Estimates from a network trained on simulations for known or invented materials (not calculations).

compound  symmetry  method  reflectance (dip in reflectance) [%]
Al3Cu2PdZr3  P4/m  ML-r2SCAN  47.7
As12Ru4Y  P-3  ML-r2SCAN  45.0
Ir3NbPt2  P4/mmm  ML-r2SCAN  61.9
CaNiSr  P4/mmm  ML-r2SCAN  49.4
AgCaSe4Sn2  I-42m  ML-r2SCAN  28.9
AlRhYZr  F-43m  ML-r2SCAN  40.2
SmMg8Sc6Mn4Ag3  P3m1  ML-r2SCAN  49.4
CaGeNi  P-6m2  ML-r2SCAN  46.6